* kesterite AgCuZnSnSe₄, aluminum on the zinc site (AlZn), under the most favorable growth conditions for the defect: ML-r2SCAN+rVV10 with HSE06 band edges (remark: further charges may be stable) midgap formation energy 0.27 eV
* AlRe3O12 (Ia-3): ML-r2SCAN meta-GGA predicted bandgap 4.32 eV